Values estimated by a neural network for known or invented materials (not calculations)

At the ML-HSE06 hybrid DFT level, amorphous As36Sb64 (remark: a learned potential made the glass) shows a predicted gap without tail states of 1.3 eV.
According to ML-HSE06 hybrid DFT, CaSn$_{2}$S$_{3}$ in P2$_{1}$/c has a predicted band gap of 1.1 eV.
At the ML-r2SCAN+D3 level, amorphous GaGeSbS (atomic ratio Ga:Ge:Sb:S = 16:4:7:73) (remark: a learned potential made the glass) shows a formation energy of -0.3 eV/atom.
According to ML-r2SCAN+rVV10 with HSE06 band edges, hexagonal NbN(10$\bar{1}$0) on top of Ba$_{2}$ZnO$_{3}$(010) (remark: this method failed a lab check) has an electron barrier of 3.8 eV.
At the ML-r2SCAN with HSE06 band edges level, a H$_\text{i}$ center in magnesium diselenite (MgSe$_{2}$O$_{5}$) in Pbcn (remark: further charges may be stable) shows a transition level above valence band (+1/0) of 2.5 eV.
According to ML-r2SCAN meta-GGA, strontium magnesium molybdate (Sr$_{2}$MgMoO$_{6}$) in P2$_{1}$/c has an energy of formation of -2.9 eV per atom.
According to ML-r2SCAN meta-GGA, Hf$_{2}$Ni in contact with AlN(000$\bar{1}$) has an interface energy of 1.4 J/m².
According to ML-r2SCAN meta-GGA, Ta$_{8}$Fe$_{21}$Si$_{3}$Mo$_{4}$ in I4/mmm has a plasma frequency of 2.1 eV.
At the ML model of a dielectric-dependent hybrid + spin-orbit coupling level, the junction between β-AlGaO$_{3}$ and β-Al$_{0.5}$In$_{0.25}$Ga$_{1.25}$O$_{3}$ (substrate: β-In$_{0.25}$Ga$_{1.75}$O$_{3}$($\bar{2}$01)) (remark: this method failed a lab check) shows an electron barrier from the first layer into the second of -0.5 eV.
At the ML-r2SCAN+rVV10 level, Ba$_{3}$CaCeH$_{2}$Cl$_{14}$ in P2$_{1}$/c shows a predicted band gap of 1.5 eV.
According to ML-r2SCAN+rVV10, 1L PtSe$_{2}$/TiC(100) has a unrelaxed work of separation of 0.6 J/m².
According to ML-r2SCAN with HSE06 band edges, a Cu$_\text{Al}$ center in ordered In$_{1.5}$Al$_{0.5}$O$_{3}$ in R$\bar{3}$ (in the growth limit that most favours this defect) (remark: further charges may be stable) has a formation energy with Fermi level in mid gap of 1.2 eV.
At the ML-r2SCAN on a learned potential's paths level, Y vacancy diffusion in Y$_{4}$C$_{3}$ in I$\bar{4}$3d (ion charge: 3, path: the easiest) shows a migration barrier of 0.8 eV.
According to ML-r2SCAN meta-GGA, non-crystalline La2O3–SiO2–Al2O3 (45.2 mol% La2O3, 38.7 mol% SiO2, 16.1 mol% Al2O3) (remark: a learned potential made the glass) has a formation energy of -3.4 eV/atom.
At the ML-r2SCAN+U level, VCo$_{2}$O$_{2}$F$_{4}$ in Imma shows a hole mass of 7 m_e.
According to ML-r2SCAN meta-GGA, ZnMn2Cl6 in P1 has a predicted band gap of 3.4 eV.
At the ML-r2SCAN meta-GGA level, Na$_{16}$Hg$_{3}$Te$_{8}$ in R$\bar{3}$m shows a shear modulus of 11 GPa.
According to ML-r2SCAN+rVV10, 1L BiOI/Mg(0001) has a unrelaxed work of separation of 0.3 J/m².
At the ML-r2SCAN with HSE06 band edges level, ZrNi3 on 3C-SiC(110) (remark: this method failed a lab check) shows an electron barrier of 0.6 eV.
According to an ML model of a dielectric-dependent hybrid + spin-orbit coupling, KTa0.75Sb0.25O3/SrHfO3 on CaTi0.75Ge0.25O3(001) (remark: this method failed a lab check) has an electron barrier from the first layer into the second of 2.2 eV.
At the ML-r2SCAN meta-GGA level, Sr$_{16}$Al$_{23}$Ge$_{5}$ in Fm$\bar{3}$m shows a bulk modulus of 46 GPa.
According to ML-r2SCAN+D3, amorphous SnGeTe (atomic ratio Sn:Ge:Te = 9:26:65) (remark: a learned potential made the glass) has a formation energy of 0.0 eV/atom.
At the ML model of a dielectric-dependent hybrid + spin-orbit coupling level, SrZrO3/KNbO3 on SrHfO3(001) (remark: this method failed a lab check) shows a hole barrier from the first layer into the second of -0.8 eV.
At the ML model of a dielectric-dependent hybrid + spin-orbit coupling level, the junction between β-Al$_{0.75}$Ga$_{1.25}$O$_{3}$ and β-Al$_{0.25}$In$_{0.25}$Ga$_{1.5}$O$_{3}$ (substrate: β-Al$_{1.5}$In$_{0.5}$O$_{3}$(001)) (remark: this method failed a lab check) shows an electron barrier from the first layer into the second of -0.6 eV.